compound	symmetry	functional	result
Tl3HgRu4O14	R-3m	ML-DFT (r2SCAN)	modulus of the electron spin polarization P(EF) 1.8 %
CaY2Fe6Pd2Pt	R-3m	ML-DFT (r2SCAN)	saturation magnetic polarisation Js 0.879 T
CaZrBi	Pnma	ML-r²SCAN+rVV10	reflectivity (650 nm) 40.5 %
CaPbBi2O6	R3	ML-r²SCAN shifted to the HSE06 gap	static refractive index n(0) 2.29
Sr9Sc7Ge8N22	R3m	ML-DFT (r2SCAN)	smallest principal Drude plasma energy ħω_p 0.51 eV
Ag2Cr2SnS6	C2/m	ML-DFT (r2SCAN)	largest local spin moment inside an integration sphere 2.70 μB
ZrNbSnB	P-6m2	ML-DFT (r2SCAN)	Re εr at 633 nm wavelength 5.7
Mg2Ta2O7	C2/m	ML-r²SCAN, of the electrons alone, at long wavelengths	refractive index anisotropy (Δn) 0.076